Machine-learning estimates:

We ran ML-r²SCAN+rVV10 on the TaNi2Te2 homobilayer (remark: this method failed a lab check) and found that its work of separation is 0.371 J/m².

We ran ML-DFT (r2SCAN) on monoclinic Na2Gd2GeO6 in C2/m and found that its hole mass is 3.13 m_e.

When R-3m Sr3V2O8(01-12) on Pnma Ca2GeO4(010) is calculated with ML-r²SCAN+rVV10 (remark: this method failed a lab check), the work of separation is 1.44 J/m².

When Ni3CuBe2In in I4mm is calculated with ML-DFT (r2SCAN), the predicted band gap is 0.00 eV.

We ran ML-DFT (r2SCAN) on a (331)-oriented surface of cubic Ti2GeGa in Fm-3m and found that its work function is 4.17 eV.

When a (110)-oriented surface of tetragonal silver indium telluride (AgInTe2) in I-42d is calculated with ML-DFT (r2SCAN), the ionization potential is 5.36 eV.

When a dysprosium-on-copper substitution in rutile CuF2 in P42/mnm is calculated with ML-r²SCAN with HSE06 band edges (remark: further charges may be stable; 4f levels left out), the transition level above valence band (+1/0) is 2.92 eV.

When Au4ZnAl in C2/c is calculated with ML-DFT (r2SCAN), the predicted band gap is 0.00 eV.

When amorphous Sb-S-Se (40 at.% S and 18 at.% Se, balance Sb) is calculated with ML-r²SCAN+rVV10 (remark: a learned potential made the glass), the Young's modulus is 19.5 GPa.

We ran ML-r²SCAN with HSE06's shift on amorphous Sb36Se40Te24 (remark: a learned potential made the glass; this method failed a lab check) and found that its predicted Tauc gap is 1.01 eV.

When a carbon-on-antimony substitution in cubic yttrium copper antimonide (Y3Cu3Sb4) in I-43d is calculated with ML-r²SCAN with HSE06 band edges (remark: further charges may be stable), the transition level above valence band (0/-1) is 0.06 eV.

We ran ML-DFT (r2SCAN) on CrCo2Ga on BeTe(110) and found that its interface energy is 1.66 J/m².

We ran ML-DFT (r2SCAN) on the (11-1) surface of NdTi3Ga3O12 in P21 and found that its surface energy is 1.17 J/m2.

When amorphous tin silicon gallium indium oxide (Si/(Sn+Si+Ga+In) = 0.19, Ga/(Sn+Si+Ga+In) = 0.14, In/(Sn+Si+Ga+In) = 0.12) is calculated with ML-r²SCAN with HSE06's shift (remark: a learned potential made the glass; this method failed a lab check), the predicted Tauc gap is 2.76 eV.

We ran ML-r²SCAN and r²SCAN+rVV10 on C14H15N3O in I-43m and found that its electronic permittivity is 2.77.

When amorphous Ge16Pd14S70 is calculated with ML-DFT (r2SCAN) (remark: a learned potential made the glass), the static dielectric constant is 7.6.